Surrogate-model predictions

ML-estimated HSE06 predicts that the nearest-neighbour pair of the F-on-O substitution and the Be_Si substitutional defect in α-quartz SiO2 (remark: shallow levels aren't counted) has a transition level above valence band (+1/0) of 0.77 eV.

estimated HSE06 predicts that a Ni atom at an interstitial site beside Ga in place of one P atom in zinc-blende InP [F-43m] (remark: shallow levels aren't counted) has a CBM-referenced depth of ε(+2/+1) of 1.12 eV.

ML-predicted HSE06 gives the Li_Zr-Mg_Zr complex in monoclinic ZrO2 [P21/c] an equilibrium binding energy at the host's own trapped hole's level of 0 eV.

ML-estimated r2SCAN predicts that substitutional F on the Si sublattice diffusing with a Si vacancy in NiSi2 (fluorite-type) has a migration barrier of 1.71 eV.

ML-HSE06 gives a vacancy on the Ga sublattice paired with the Be interstitial at nearest-neighbour distance in alpha-GaN a binding energy (positive if they attract) (Fermi level at the conduction band's bottom) of 5.42 eV.

ML-estimated HSE06 predicts that a vanadium interstitial neighboring an As-on-Si substitution in zinc-blende Si₀.₅Ge₀.₅ [F4̄3m] (alloy in an ordered configuration) has a complex binding energy ((As_Si–vanadiumᵢ)⁰ from As_Si⁺ + vanadiumᵢ⁰ + e⁻, isolated defects minus complex) of 0.45 eV.

ML-predicted HSE06 gives C on Be's site next to interstitial H in wurtzite BeO [P63mc] (remark: shallow levels aren't counted) a ε(-1/-3) − E_V of 7.79 eV.

ML-predicted HSE06 predicts that F on the As site paired with a Li_i interstitial in ZB GaAs has a reaction energy gain for F_As(+2) + Li_i(+1) → F_As–Li_i(+3) of -0.39 eV.

surrogate HSE06 gives interstitial K in the first coordination shell of a vacancy on the C sublattice in diamond (C) a binding energy (positive if they attract) (v_C(-1) + K_i(+1) → v_C–K_i(0)) of 4.7 eV.

ML-estimated r2SCAN gives Sn_i in charge state +2 in YOF (rhombohedral) a migration enthalpy of 1.82 eV.

ML-HSE06 gives the nearest-neighbour pair of substitutional Cd on the Si site and one P atom in place of a host Si atom in zircon (ZrSiO4) (remark: shallow levels aren't counted) a ε(-1/-3) referenced to the valence band edge of 6.06 eV.

ML-estimated HSE06 predicts that the Cd_Si-W_Hf complex in HfSiO4 [I41/amd] has a binding energy (attraction positive) for Cd_Si(-2) + W_Hf(+1) → Cd_Si–W_Hf(-1) of 1.22 eV.

surrogate HSE06 gives a nearest-neighbor pair of substitutional Ga on the N sublattice and substitutional Br on the N sublattice in wurtzite AlN an energy released by the reaction Br_N(+2) + Ga_N(0) → Br_N–Ga_N(+2) of 0.46 eV.

ML-r2SCAN predicts that interstitial iron diffusion in ZnTe [F-43m] (zinc-blende, charge +2) has a migration barrier of 0.64 eV.

ML-predicted HSE06 gives a complex of the Te_As substitutional defect and interstitial Cu at nearest-neighbour separation in In0.5Ga0.5As, with In and Ga in alternate (001) planes (the real alloy is mostly random) a binding energy (positive if they attract) (Te_As(+1) + Cu_i(+1) → Te_As–Cu_i(+2)) of -0.31 eV.

surrogate HSE06 predicts that a complex of an Ag_Si substitution and a Na atom at an interstitial site in silicon has a binding energy (attraction positive) for Ag_Si(0) + Na_i(+1) → Ag_Si–Na_i(+1) of 0.37 eV.